Surrogate-model predictions

crystalline InGaZnO4, with Ga and Zn ordered in rows, As on Zn's site next to Hf on In's site | ML-predicted HSE06 | binding energy (positive if they attract) (As_Zn(+2) + Hf_In(+1) → As_Zn–Hf_In(+3)): -0.46 eV